Output of a DFT surrogate for materials that may not exist (not first-principles results):

With ML-DFT (r2SCAN), we obtain for the (01-2) surface of GdScV2O8 (P1) an IP of 7.48 eV.
Calculations on a (1-13)-oriented Ba7Co2O10 surface (P-1, no. 2) with ML-r²SCAN+U yield an IP of 3.08 eV.
With ML-DFT (r2SCAN), we obtain for a (122)-oriented SrYCuSe3 surface (Pnma, no. 62) an IP of 4.59 eV.
With ML-DFT (r2SCAN), we obtain for a (110)-oriented CdBe(CN2)2 surface (I212121, no. 24) an IP of 6.18 eV.
Calculations on a (001)-oriented La2Ce4O11 surface (P21/c, no. 14) with ML-DFT (r2SCAN) yield an IP of 5.78 eV.
With ML-DFT (r2SCAN), we obtain for a (201)-oriented Eu3SnCl8 surface (P-421m, no. 113) an IP of 3.47 eV.
With ML-DFT (r2SCAN), we obtain for the (111) surface of CsGaO2 (Fd-3m) an IP of 3.32 eV.
Calculations on a (100)-oriented α-K3NiO2 surface with ML-DFT (r2SCAN) yield an IP of 1.57 eV.
With ML-DFT (r2SCAN), we obtain for the (001) surface of LaYSb2S6 (P21/c) an IP of 5.80 eV.
With ML-r²SCAN+rVV10, we obtain for a (111)-oriented RuTa2O7 surface (Pmmm, no. 47) an IP of 6.09 eV.
With ML-r²SCAN+rVV10, we obtain for a (10-10)-oriented Ba3IrO6 surface (P63/mmc, no. 194) an IP of 3.16 eV.
With ML-DFT (r2SCAN), we obtain for the (001) surface of KAcMo2O8 (C2/c) an IP of 7.16 eV.
Calculations on the (411) surface of Mg3W2O9 (I4/mcm) with ML-DFT (r2SCAN) yield an IP of 7.37 eV.
With ML-DFT (r2SCAN), we obtain for a (110)-oriented Ga12RuO20 surface (I23, no. 197) an IP of 5.52 eV.
Calculations on a (20-1)-oriented Al2GaSn6Bi9Se24 surface (C2/m, no. 12) with ML-r²SCAN+rVV10 yield an IP of 5.05 eV.
Calculations on a (310)-oriented YGaNi2O5 surface (Fmm2, no. 42) with ML-r²SCAN+U+rVV10 yield an IP of 5.28 eV.